Machine-learning estimates, not calculations

P63/mmc Ti(10-10) on Pm-3m ZrIr3(111)
functional: estimated r2SCAN+rVV10
ideal work of separation (W_sep): 5.7 J m-2

cubic BeSe (111)A grown on rhombohedral Sb2Te2Se (0001)
functional: estimated r2SCAN+rVV10
ideal work of separation (W_sep): 0.3 J m-2

orthorhombic BaGeO3 (001) grown on orthorhombic Te2SO7 (010)
functional: estimated r2SCAN+rVV10
ideal work of separation (W_sep): 0.2 J m-2

cubic ScPt3 (110) grown on cubic ScAl3 (110)
functional: estimated r2SCAN+rVV10
ideal work of separation (W_sep): 5.6 J m-2